Surrogate-model predictions

crystal; space group; system; functional; migration barrier [eV]
rhombohedral yttrium oxyfluoride; -; interstitial Be (Be_i) diffusion, q = +2; surrogate r2SCAN; 1.13
TaC; Fm-3m; P migration by the vacancy mechanism, rock-salt, on C's site, paired with a vacancy of C; surrogate r2SCAN; 3.94
zinc-blende ZnS; -; interstitial Pd (Pd_i) diffusion, q = 0; estimated r2SCAN; 0.59
zircon-type ZrSiO4; -; interstitial La (La_i) diffusion, q = +3; ML-predicted r2SCAN; 1.35
cuprite cuprous oxide; -; interstitial Sb (Sb_i) diffusion, q = +1; ML-r2SCAN; 0.69
3C-silicon carbide; -; interstitial In (In_i) diffusion, q = +3; ML-r2SCAN; 3.26
MgO; Fm-3m; Cl migration by the interstitial mechanism, rock-salt, charge -1; estimated r2SCAN; 1.44
ZnO (zinc oxide); -; diffusion of the P_Zn-V_Zn complex, q = +1; ML-predicted r2SCAN; 2.76
GaN (gallium nitride); -; interstitial Nb (Nb_i) diffusion, q = +4; ML-estimated r2SCAN; 1.83
bulk 2H-tungsten disulfide; -; interstitial P (P_i) diffusion, q = 0; ML-estimated r2SCAN; 0.94
ZnSe (zinc selenide); -; interstitial P (P_i) diffusion, q = -1; ML-estimated r2SCAN; 0.83
rutile titanium dioxide; -; interstitial Pt (Pt_i) diffusion, q = +4; estimated HSE06; 1.83
monoclinic zirconia; -; interstitial I (I_i) diffusion, q = +1; surrogate HSE06; 1.89
monoclinic hafnium oxide; -; interstitial N (N_i) diffusion, q = -3; ML-estimated HSE06; 2.06
SnO; P4/nmm; Ta migration by the interstitial mechanism, tetragonal, charge +2; ML-predicted r2SCAN; 1.1
diamond-cubic carbon; -; interstitial Bi (Bi_i) diffusion, q = +1; ML-estimated r2SCAN; 5.02
corundum alumina; -; interstitial As (As_i) diffusion, q = +3; ML-estimated r2SCAN; 3
rhombohedral lithium tantalate; -; interstitial W (W_i) diffusion, q = +2; ML-predicted r2SCAN; 1.87
LaAlO3; R-3c; Co migration by the interstitial mechanism, rhombohedral, charge 0; estimated r2SCAN; 1.44
β-silicon nitride; -; interstitial Ga (Ga_i) diffusion, q = 0; ML-predicted HSE06; 0.26
wurtzite beryllium oxide; -; diffusion of the Ti_Be-V_Be complex, q = 0; surrogate HSE06; 2.26
Au (gold); -; interstitial He (He_i) diffusion; ML-estimated r2SCAN; 0.16
zircon-type hafnium silicate; -; interstitial Sb (Sb_i) diffusion, q = +5; ML-predicted r2SCAN; 1.9
TaN; P-6m2; In migration by the vacancy mechanism, WC-type, on N's site, paired with a vacancy of N; ML-estimated r2SCAN; 5.31
GaSb (gallium antimonide); -; interstitial Mn (Mn_i) diffusion, q = +2; surrogate HSE06; 0.67
rutile germanium dioxide; -; interstitial B (B_i) diffusion, q = -1; ML-HSE06; 1.75
Si (silicon); -; interstitial Au (Au_i) diffusion, q = -1; ML-r2SCAN; 0.69
Al; Fm-3m; Li migration by the vacancy mechanism, fcc, on Al's site, paired with a vacancy of Al; ML-estimated r2SCAN; 0.76
GaAs; F-43m; F migration by the vacancy mechanism, zinc-blende, on As's site, paired with a vacancy of As, charge +3; ML-estimated r2SCAN; 2.31
WSe2; P63/mmc; As migration by the interstitial mechanism, bulk 2H, charge +3; ML-HSE06; 1.42
tetragonal strontium titanate; -; interstitial Al (Al_i) diffusion, q = +3; ML-estimated r2SCAN; 0.81
Sc2O3; Ia-3; As migration by the interstitial mechanism, bixbyite, charge -1; surrogate r2SCAN; 1.21